## ML phosphorene on a dicalcium nitride electrode
ML-r²SCAN+rVV10 with HSE06 band edges results
remark: this method failed a lab check
n-SBH: 0.34 eV

## gold (001) deposited on aluminum nitride (11−20) (wurtzite structure)
ML-r²SCAN+rVV10 results
remark: this method failed a lab check
W_sep: 1.54 J/m2

## junction between Zn0.375Cd0.625S0.25Se0.75 and InxGa1−xAs (x = 0.25), pseudomorphic on InP(001)
ML-HSE06 + spin-orbit coupling results
remark: this method failed a lab check
hole barrier from the first layer into the second layer: -1.00 eV

## orthorhombic Pd14CuTe [Amm2], (100) facet
ML-DFT (r2SCAN) results
electron work function: 4.88 eV

## triclinic Zr2TiB6 [P1]
ML-DFT (r2SCAN) results
bulk modulus B_0: 242 GPa

## junction between indium arsenide and In0.25Al0.4375Ga0.3125Sb, pseudomorphic on Zn0.125Cd0.875Te(001)
ML-HSE06 + spin-orbit coupling results
remark: this method failed a lab check
electron barrier from the first layer into the second layer: 1.13 eV

## rhombohedral chromium tribromide (0001)/cubic sodium bromide (100) stack, lattice match 2
ML-r²SCAN+rVV10 results
remark: this method failed a lab check
W_sep: 0.18 J/m2

## hexagonal Ra5Li5As3P2 [P6_3/mmc]
ML-r²SCAN+rVV10 results
electron effective mass m*: 0.48 mₑ